Values estimated by a neural network for possibly hypothetical materials (not simulated directly).

monoclinic ZnGa2Se2S2 (C2, #5) by ML-DFT-r2SCAN (remark: without LO-TO splitting) → maximum zone-center phonon frequency (no LO-TO splitting) 340 cm^-1
CoNi2Ge3 (Pnma) by ML-DFT-r2SCAN (remark: without LO-TO splitting) → maximum zone-center phonon frequency (no LO-TO splitting) 306 cm^-1